Task: estimate the ML-r2SCAN with HSE06 band edges result for O_Sb in NbFeSb half-Heusler (growth conditions giving the lowest defect formation energy) (remark: further charges may be stable).
Answer: ΔHf (EF = E_VBM + Eg/2) 6.34 eV

Q: What does ML-r2SCAN with HSE06 band edges give for F_S in Hf2N2S (space group No. 71) (growth conditions giving the lowest defect formation energy) (remark: further charges may be stable)?
A: The ΔHf (EF = E_VBM + Eg/2) is 1.04 eV.

Task: estimate the ML model of the study of a defect (r2SCAN, against HSE06's band edges) result for Ge_i in ZrWTeO8 (space group No. 5) (remark: further charges may be stable).
Answer: defect formation enthalpy at mid-gap EF under the growth conditions most favourable to the defect 1.43 eV

Task: estimate the ML model of the study of a defect (r2SCAN, against HSE06's band edges, with one trapped carrier's self-interaction removed) result for Ga_Ge in BeGeN2 (space group No. 26) (remark: further charges may be stable).
Answer: defect formation enthalpy at mid-gap EF under the growth conditions most favourable to the defect 0.27 eV

Task: estimate the ML-r2SCAN with HSE06 band edges result for interstitial Mg in Ca3(PO4)2 (space group R-3m) (in the growth that favours it most) (remark: further charges may be stable).
Answer: ΔHf (EF = E_VBM + Eg/2) 3.38 eV

Q: What does ML-r2SCAN with HSE06 band edges give for Fe on H's site in C6H14O5 (space group P21) (in the growth that favours it most) (remark: further charges may be stable)?
A: The ΔHf (EF = E_VBM + Eg/2) is 3.04 eV.

Task: estimate the ML model of the study of a defect (r2SCAN, against HSE06's band edges) result for Bi_Ti in Sc2Ti2O7 (space group No. 12) (remark: further charges may be stable).
Answer: defect formation enthalpy at mid-gap EF under the growth conditions most favourable to the defect 1.61 eV

Task: estimate the ML-r2SCAN with HSE06 band edges result for C on N's site in Ca2GaSiN (space group P21/m) (in the growth that favours it most) (remark: further charges may be stable).
Answer: ΔHf (EF = E_VBM + Eg/2) 1.74 eV

Task: estimate the ML model of the study of a defect (r2SCAN, against HSE06's band edges, with one trapped carrier's self-interaction removed) result for F on Sn's site in Sn2(SeO3)2(SeO4) (space group C2/c) (remark: further charges may be stable).
Answer: defect formation enthalpy at mid-gap EF under the growth conditions most favourable to the defect 3.41 eV

Q: What does an ML model of the study of a defect (r2SCAN, against HSE06's band edges) give for P_Se in CdZnTeSe (space group No. 9) (remark: further charges may be stable)?
A: The defect formation enthalpy at mid-gap EF under the growth conditions most favourable to the defect is 0.42 eV.

Task: estimate the ML-r2SCAN+rVV10 with HSE06 band edges result for S on Cd's site in Cd4TeS3 (space group P-43m) (in the growth that favours it most) (remark: further charges may be stable).
Answer: ΔHf (EF = E_VBM + Eg/2) 2.57 eV

Task: estimate the ML-r2SCAN with HSE06 band edges result for B_Bi in BiBO3 (space group No. 144) (growth conditions giving the lowest defect formation energy) (remark: further charges may be stable).
Answer: ΔHf (EF = E_VBM + Eg/2) 2.39 eV

Q: What does ML-r2SCAN+rVV10 with HSE06 band edges give for As vacancy in Sr6Bi2AsP (space group P21/c) (in the growth that favours it most) (remark: further charges may be stable)?
A: The ΔHf (EF = E_VBM + Eg/2) is 1.12 eV.

Q: What does ML-r2SCAN+rVV10 with HSE06 band edges give for V_In in Li2InGaTe4 (space group No. 82) (growth conditions giving the lowest defect formation energy) (remark: further charges may be stable)?
A: The ΔHf (EF = E_VBM + Eg/2) is 1.93 eV.

Task: estimate the ML-r2SCAN with HSE06 band edges result for interstitial O in Cu3NbO4 (space group P-43m) (in the growth that favours it most) (remark: further charges may be stable).
Answer: ΔHf (EF = E_VBM + Eg/2) 0.89 eV

Task: estimate the ML-r2SCAN+rVV10 with HSE06 band edges result for Se_Zn in Zn4SSe3 (space group No. 215) (growth conditions giving the lowest defect formation energy) (remark: further charges may be stable).
Answer: ΔHf (EF = E_VBM + Eg/2) 2.02 eV

Q: What does ML-r2SCAN+rVV10 with HSE06 band edges give for V_S in Tb2CdS4 (space group No. 227) (growth conditions giving the lowest defect formation energy) (remark: further charges may be stable)?
A: The ΔHf (EF = E_VBM + Eg/2) is 0.67 eV.

Task: estimate the ML model of the study of a defect (r2SCAN, against HSE06's band edges) result for Bi_i in YNdO3 (space group No. 161) (remark: further charges may be stable).
Answer: defect formation enthalpy at mid-gap EF under the growth conditions most favourable to the defect 4.19 eV

Task: estimate the ML-r2SCAN with HSE06 band edges result for Cl_O in Bi3InO6 (space group No. 148) (growth conditions giving the lowest defect formation energy) (remark: further charges may be stable).
Answer: ΔHf (EF = E_VBM + Eg/2) 1.45 eV

Task: estimate the ML model of the study of a defect (r2SCAN, against HSE06's band edges) result for Zn_Nb in Gd24Nb2O41 (space group No. 16) (remark: further charges may be stable).
Answer: defect formation enthalpy at mid-gap EF under the growth conditions most favourable to the defect 0.20 eV

Task: estimate the ML-r2SCAN+rVV10 with HSE06 band edges result for Ag on Ge's site in Ge4SSe3 (space group R3m) (in the growth that favours it most) (remark: further charges may be stable).
Answer: ΔHf (EF = E_VBM + Eg/2) -0.20 eV

Q: What does ML-r2SCAN+rVV10 with HSE06 band edges give for Li_Cd in HgCd3Se4 (space group No. 31) (growth conditions giving the lowest defect formation energy) (remark: further charges may be stable)?
A: The ΔHf (EF = E_VBM + Eg/2) is 0.38 eV.

Q: What does ML-r2SCAN with HSE06 band edges give for N_O in La3YO6 (space group No. 148) (growth conditions giving the lowest defect formation energy) (remark: further charges may be stable)?
A: The ΔHf (EF = E_VBM + Eg/2) is 1.46 eV.

Task: estimate the ML-r2SCAN with HSE06 band edges result for Sc_Mg in La2MgGeO6 (space group No. 148) (growth conditions giving the lowest defect formation energy) (remark: further charges may be stable).
Answer: ΔHf (EF = E_VBM + Eg/2) 0.13 eV